All results below come from a machine-learned surrogate that estimates what the named method would give; none is a calculation or measurement. Some random noise has been added.

According to estimated DFT-r2SCAN, the interface segregation energy (referenced to the dopant inside the semiconductor, negative if the best interface site attracts it) for a single W interstitial at the buried interface of ErSi-covered Si(110) (remark: an idealized interface) equals -1.6 eV.
The estimated DFT-r2SCAN functional places the relaxed interfacial work of separation for the Pd(001)/Y2O3(110) (bixbyite type) stack with a sheet density of 3.8e14 Mn atoms per cm² between the layers (remark: not checked against measurements) at 1.39 J m⁻².
Estimated DFT-r2SCAN | a single S atom replacing Si where Pd2Ga meets Si(110) (remark: an idealized interface) | dopant segregation energy (best interface site relative to the semiconductor interior, negative if the interface is preferred) | about -2.0 eV
The estimated DFT-HSE06 value of the binding energy of the complex for neutral pair from neutral constituents (isolated defects minus complex) for the Hf–vacancy complex (HfGa–VGa) in CuAu-I ordered In$_{0.5}$Ga$_{0.5}$As (P$\bar{4}$m2, atomically ordered alloy) is 1.14 eV.
Going by estimated r2SCAN+rVV10, the work of separation (relaxed separated slabs minus the joined interface, per unit area, with the impurity on its preferred side) for HfO2(001) (tetragonal zirconia structure) covered first with an amount of N equivalent to 0.21 ML and then with Co(0001) (remark: this method failed a lab check: a work of adhesion's change between two substrates) should be 1.1 J m⁻².
For an extra Ta atom between lattice sites at the Pt2Si/Si(110) interface (remark: an idealized interface), estimated DFT-r2SCAN gives the minimum segregation energy (interface minus semiconductor interior, at the most favourable site) as -1.4 eV.
For reference, the estimated DFT-HSE06 binding energy (positive if they attract) (between neutral defects) for the (V(O) + Sb(Ge)) complex in α-quartz GeO2 is 1.6 eV.
System: Re(0001) on HfO2(101) (tetragonal zirconia structure) with a sheet density of 8.9e14 N atoms per cm² where the two meet (remark: not checked against measurements); functional: estimated DFT-r2SCAN; work of separation (relaxed, with the impurity staying on whichever surface gives the lower energy): 1.1 J m⁻².
When Pt at an interstitial site at the boundary between Ge(001) and a film of TaCr2 (remark: an idealized interface) is treated with estimated DFT-r2SCAN, the segregation energy per atom (most stable interface position minus a position inside the semiconductor) is -2.6 eV.
Result for Tl(0001) on Ti-ended Ti2AlN(0001) (211 MAX type) with 3.0e14 Zr atoms per square centimetre between them (remark: this method has passed no lab check, and failed one on pairs that react), estimated r2SCAN+rVV10 level, relaxed film-substrate work of separation: 2.4 J m⁻².
The estimated DFT-r2SCAN result for the energy of segregation (dopant at the optimal interface site minus dopant in the semiconductor) of an interstitial Al atom sitting between the Ni2Si film and the SiGe(001) surface (remark: an idealized interface) is about -3.6 eV.
We report the estimated DFT-HSE06 E_b (energy released on pairing) for neutral defects for a defect pair of a tungsten-on-aluminum substitution and a tellurium-on-nitrogen substitution in AlN as 0.6 eV.
At the estimated DFT-HSE06 level, the binding energy (positive if they attract) (between neutral defects) for the O_{F}–Mo_{i} pair in cubic CaF2 is about 6.6 eV.
In the estimated DFT-r2SCAN description of the interface between Co(0001) and N-ended MoN(11-20) (δ-MoN type) containing an amount of N equivalent to 1/2 ML (remark: not checked against measurements), the interfacial work of separation (both surfaces relaxed, impurity retained by the one that binds it more strongly) is about 0.8 J m⁻².
Checked the estimated DFT-r2SCAN separation energy per unit area (after relaxation, impurity kept on the side that minimizes the energy) for a layer of Co(0001) on a substrate of MgWO4(010) (wolframite type) with 8.7 Cr atoms per square nanometre sandwiched between them (remark: not checked against measurements) and got 1.9 J m⁻².
At the estimated DFT-r2SCAN level, the relaxed work of adhesion for Ir(001) on Ga2O3(11-20) (corundum structure) with O at 6.5 atoms per nm² trapped beneath the film (remark: not checked against measurements) is 1.05 J m⁻².
